Estimated by a model fitted to DFT

crystal & symmetry & case & theory & result \\
\hline
silicon carbide & F-43m & migration of the In$_\text{C}$–V$_\text{C}$ pair, 3C, -2 charge state & ML-estimated DFT (r2SCAN) & migration barrier 5.4 eV \\
HfZrO4 & Pc & Ca on Hf's site next to La on Zr's site, an ordered alloy & ML-estimated hybrid DFT (HSE06) & E$_{b}$ (energy released on pairing) for (Ca$_\text{Hf}$–La$_\text{Zr}$)$^{+1}$ formed from Ca$_\text{Hf}^{0}$ + La$_\text{Zr}^{+1}$ 0.8 eV \\